formula	symmetry	theory	remark	top zone-centre optical mode [cm-1]
TiZr₇Ce₇F₅₂	P3̄m1	ML-r2SCAN+U	without LO-TO splitting	640
perovskite CrInO₃	-	ML-r2SCAN+U	without LO-TO splitting	700
Sn₂MgRb₂Te₄	R3̄m	ML-r2SCAN+rVV10	without LO-TO splitting	215
PdMnF₆	R3̄	ML-r2SCAN+U	without LO-TO splitting	534